Estimates, from a fitted model

ML-estimated band gap energy [electron volts]
AgBi4YbSe8 0.47
ReLi3O5 3.1
In4Zr3Se14 1.1
Tb(AgTe)3 0.60
Mo0.93W0.07S0.28Se1.72 1.6
Cd2Te4GaCu 1.2
Na6Zn(TeO5)2 3.6
CaMg2P2 2.1
CdKGeS3F 3.3
CuTaBrO 1.5
Zn4Li3GeAs5 1.1
GaZr6KCl15 1.4
Ca0.95Ba0.05Te (space group #225) 3.7
Na5PS4F2 3.7
Ti4Er12GeSe12O16 0.60
CdAg2S4Si 2.7